Values estimated by a neural network for known or invented materials (not simulated directly).

compound & space group & functional & resistivity at 300 K [μΩ cm] \\
\hline
scandium titanium arsenide (ScTiAs$_{2}$) & #166 & ML-r²SCAN & 29.3 \\
Mg2InN & P63/mmc & ML-r²SCAN & 33.6 \\
Hf2PbBa & P63/mmc & ML-r²SCAN & 61 \\
intermetallic Ba$_{6}$PtAgIn & #149 & ML-r²SCAN & 100 \\